According to ML-r²SCAN, Sr$_2$LaAl$_{12}$Te$_6$Pd$_2$Ru (No. 160) has a bulk resistivity at room temperature of 45.8 μΩ-cm.

At the ML-r²SCAN level, U$_2$Co$_2$Au$_5$Ge$_4$ (No. 139) shows a bulk resistivity at room temperature of 73 μΩ-cm.

According to ML-r²SCAN, TiMo$_2$PdC$_2$ (No. 194) has a bulk resistivity at room temperature of 63 μΩ-cm.

At the ML-r²SCAN level, PdCuAs$_6$ (No. 12) shows a bulk resistivity at room temperature of 67 μΩ-cm.

According to ML-PBEsol + spin-orbit coupling, Sc$_3$SSe (No. 65) has a bulk resistivity at room temperature of 76 μΩ-cm.

According to ML-GGA-PBEsol, LuNi$_2$RuZn$_2$ (No. 65) has a bulk resistivity at room temperature of 19.0 μΩ-cm.

According to ML-GGA-PBEsol, In$_2$Ag$_{13}$Sn$_2$Te$_7$ (No. 12) has a bulk resistivity at room temperature of 77 μΩ-cm.

At the ML-r²SCAN level, Ca$_3$Al$_3$P (No. 11) shows a bulk resistivity at room temperature of 60 μΩ-cm.

According to ML-r²SCAN, V$_2$Ru$_5$GaB$_2$ (No. 127) has a bulk resistivity at room temperature of 58 μΩ-cm.

According to ML-r²SCAN, Hf$_{11}$Ta$_6$C$_3$N$_{13}$ (No. 146) has a bulk resistivity at room temperature of 46.4 μΩ-cm.

At the ML-GGA-PBEsol level, Gd$_9$Mg$_2$InSi$_3$ (No. 12) shows a bulk resistivity at room temperature of 166 μΩ-cm.

At the ML-r²SCAN level, Sc4AlN3 (P63/mmc) shows a bulk resistivity at room temperature of 23.0 μΩ-cm.

According to ML-r²SCAN, Ta$_3$Mn$_2$Nb$_2$Au (No. 38) has a bulk resistivity at room temperature of 62 μΩ-cm.

At the ML-r²SCAN level, Nb$_2$CGe (No. 194) shows a bulk resistivity at room temperature of 22.4 μΩ-cm.

At the ML-r²SCAN level, Fe$_3$Co (No. 51) shows a bulk resistivity at room temperature of 5.1 μΩ-cm.

At the ML-r²SCAN level, Al$_2$In$_3$Sn$_3$Pt$_4$ (No. 115) shows a bulk resistivity at room temperature of 11.3 μΩ-cm.